Task: estimate the ML-r2SCAN meta-GGA result for NaNdO2 (I41/amd).
Answer: low-frequency dielectric constant 18.4

Q: What does ML-r²SCAN+rVV10 with HSE06 band edges give for ML PtS2/Sc (0001) (remark: this method failed a lab check)?
A: The ΦBn is 1.75 eV.